Machine-learning estimates, not calculations

cubic CaF₂(111) with a trigonal MgBe₂N₂(0001) overlayer / ML-estimated r²SCAN+rVV10 / work of interfacial separation: 0.47 J/m²
Pt(111) on Mo2C(101) (ζ-Fe2N structure) / ML-estimated r²SCAN+rVV10 (remark: this method has passed no lab check, and failed one on pairs that react) / work of separation (WoS): 4.14 J/m²
trigonal PbSb₂O₆(11-20) with a trigonal Ti₃O(10-10) overlayer / ML-estimated r²SCAN+rVV10 (remark: this method failed a lab check: work of separation) / work of interfacial separation: 4.68 J/m²
cubic V₃Ge(110) with a cubic Ni₃Si(110) overlayer / ML-estimated r²SCAN+rVV10 / work of interfacial separation: 6.3 J/m²
cubic NdTe(100) with a cubic VN(100) overlayer / ML-estimated r²SCAN+rVV10 / work of interfacial separation: 1.12 J/m²
Sc(0001) coating on InTaO₄(010) / ML-estimated r²SCAN+rVV10 (remark: this method failed a lab check: a work of adhesion's change between two substrates) / work of separation (WoS): 3.44 J/m²
La(111) coating on ScPO₄(100) / ML-estimated r²SCAN+rVV10 (remark: this method failed a lab check: a work of adhesion's change between two substrates) / work of separation (WoS): 1.19 J/m²
C2/m TiO(20-1) on Fm-3m K2O(111) / ML-estimated r²SCAN+rVV10 (remark: this method failed a lab check: work of separation) / work of interfacial separation: 1.39 J/m²
cubic CoSi₂(111) with a cubic Nb₃Pt(111) overlayer / ML-estimated r²SCAN+rVV10 / work of interfacial separation: 4.37 J/m²
cubic VTc(100) with a cubic Fe₃O₄(100) overlayer / ML-estimated r²SCAN+rVV10 / work of interfacial separation: 4.38 J/m²
hexagonal Hf(10-10) with a cubic Sc₃InN(110) overlayer / ML-estimated r²SCAN+rVV10 / work of interfacial separation: 2.39 J/m²
P6/mmm YSi2(11-20) on I4/mmm Y2BiO2(101) / ML-estimated r²SCAN+rVV10 / work of interfacial separation: 1.17 J/m²
cubic MgSe(100) with a hexagonal YCu₅(10-10) overlayer / ML-estimated r²SCAN+rVV10 (remark: this method failed a lab check: work of separation) / work of interfacial separation: 1.21 J/m²
cubic HfRu(111) with a tetragonal Nb₅Se₄(110) overlayer / ML-estimated r²SCAN+rVV10 / work of interfacial separation: 2.36 J/m²
P63/mmc Ti3Al(0001) on P-3m1 Ni2In3(0001) / ML-estimated r²SCAN+rVV10 / work of interfacial separation: 2.69 J/m²
cubic LaMg(100) with an orthorhombic Nb₂C(011) overlayer / ML-estimated r²SCAN+rVV10 / work of interfacial separation: 2.34 J/m²
Pm-3m TiIr3(110) on P21/c LaTaO4(001) / ML-estimated r²SCAN+rVV10 (remark: this method failed a lab check: work of separation) / work of interfacial separation: 1.96 J/m²
Ag(001) coating on B₂O₃(01−11) / ML-estimated r²SCAN+rVV10 (remark: this method failed a lab check: a work of adhesion's change between two substrates) / work of separation (WoS): 0.36 J/m²
cubic NaCl(100) with a cubic NiSi₂(111) overlayer / ML-estimated r²SCAN+rVV10 (remark: this method failed a lab check: work of separation) / work of interfacial separation: 0.28 J/m²
cubic IrAs₃(100) with a tetragonal PbTiO₃(100) overlayer / ML-estimated r²SCAN+rVV10 / work of interfacial separation: 0.61 J/m²
tetragonal ZnSnSb₂(100) with a cubic LaMg₂(100) overlayer / ML-estimated r²SCAN+rVV10 (remark: this method failed a lab check: work of separation) / work of interfacial separation: 2.17 J/m²
tetragonal NbGa₃(101) with a cubic SmRh(111) overlayer / ML-estimated r²SCAN+rVV10 / work of interfacial separation: 3.4 J/m²
I-43d Y2C3(100) on Fm-3m YSe(100) / ML-estimated r²SCAN+rVV10 / work of interfacial separation: 1.34 J/m²
monoclinic NbSb₂(20-1) with an orthorhombic LaRh(010) overlayer / ML-estimated r²SCAN+rVV10 / work of interfacial separation: 1.81 J/m²